Formula & Method & Remark & Result \\
\hline
Co (0001) on top of rutile-structured OsO$_2$ (110) & ML-r2SCAN+rVV10 & this method failed a lab check & ideal work of separation (W$_{sep}$) 2.64 J/m^2 \\
RuAl (110) on top of rock salt-structured CaO (110) & ML-r2SCAN+rVV10 with HSE06 band edges & - & barrier height Φ$_{Bn}$ 1.98 eV \\